Predictions of a model fitted to DFT for real and hypothetical materials (not first-principles results).

Calculations on CdTe(110) contacted by W$_{5}$Si$_{3}$ with ML-r²SCAN yield an interface energy of 1.68 J/m².

Calculations on SiGe(110) contacted by NbRh with ML-r²SCAN yield an interface energy of -0.10 J/m².

With ML-r²SCAN, we obtain for 6H-SiC(000-1) contacted by Nb$_{5}$Si$_{3}$ an interface energy of 2.46 J/m².

Calculations on 4H-SiC(0001) contacted by V$_{3}$Sb with ML-r²SCAN yield an interface energy of 1.88 J/m².

With ML-r²SCAN, we obtain for BeTe(001) contacted by Ni$_{2}$In$_{3}$ an interface energy of 0.78 J/m².

With ML-r²SCAN, we obtain for AlGaAs$_{2}$(001) contacted by Ni$_{2}$Si an interface energy of 1.53 J/m².

Calculations on 4H-SiC(000-1) contacted by ZrGa$_{2}$ with ML-r²SCAN yield an interface energy of 1.88 J/m².

Calculations on ZnTe(110) contacted by Mo$_{3}$Si with ML-r²SCAN yield an interface energy of 1.77 J/m².